# Estimates from a network trained on simulations

ML-r2SCAN run on Ge60TeMo12S2 in F-43m finished: plasma frequency = 1.15 eV
ML-r2SCAN run on nickel zirconium telluride (NiZr3Te6) in P-31m finished: plasma frequency = 2.10 eV
ML-r2SCAN run on Y3Ti8Zn7Ga10Mo2 in P-4 finished: plasma frequency = 1.60 eV
ML-r2SCAN run on FeNi3Pt2 intermetallic in Cmmm finished: plasma frequency = 5.73 eV
ML-r2SCAN run on Ca3Zn2 in R-3 finished: plasma frequency = 2.93 eV
ML-r2SCAN run on DyScY4 in Pbam finished: plasma frequency = 2.15 eV
ML-r2SCAN+rVV10 run on barium rhodium protactinium telluride (BaRhPaTe3) in P2_1/m finished: plasma frequency = 1.00 eV
ML-r2SCAN run on Nb6RhSn intermetallic in Pm-3 finished: plasma frequency = 3.05 eV
ML-r2SCAN run on La2Ni4InSb3 in P-4m2 finished: plasma frequency = 3.77 eV
ML-r2SCAN run on Gd5In9SeO13 in P4/nmm finished: plasma frequency = 2.60 eV
ML-r2SCAN+rVV10 run on zinc titanium telluride (Zn2TiTe4) in Pnnm finished: plasma frequency = 0.57 eV
ML-r2SCAN+rVV10 run on La6SnAs2Te3 in C2/m finished: plasma frequency = 3.07 eV
ML-r2SCAN run on Ti3BeV5 in P-62m finished: Drude plasma frequency calculated with r2SCAN = 2.44 eV
ML-r2SCAN run on Ba2Ti4GeP3 in P-1 finished: plasma frequency = 1.71 eV
ML-r2SCAN run on Sr7Ca2La2Pd intermetallic in P4/mmm finished: plasma frequency = 1.65 eV
ML-r2SCAN run on Zr6Al2Co9Ni4 intermetallic in Cm finished: plasma frequency = 1.96 eV
ML-r2SCAN run on BaCaPt2In2 in P-3m1 finished: plasma frequency = 4.53 eV
ML-r2SCAN run on Sr4CuSb3Se12 in Im-3m finished: plasma frequency = 2.35 eV
ML-r2SCAN run on AlRuIn5 in P4/mmm finished: plasma frequency = 5.16 eV
ML-r2SCAN run on calcium palladium ruthenium silicide (Ca2Pd4RuSi3) in P-4m2 finished: plasma frequency = 3.45 eV
ML-r2SCAN run on Ca2RuZn6 in P-3m1 finished: plasma frequency = 3.76 eV
ML-r2SCAN run on Mg2ZrCu intermetallic in P4mm finished: plasma frequency = 4.35 eV
ML-r2SCAN run on Sc2PtAu in Fm-3m finished: plasma frequency = 6.32 eV
ML-r2SCAN run on scandium hafnium germanide (ScHfGe4) in Amm2 finished: plasma frequency = 4.35 eV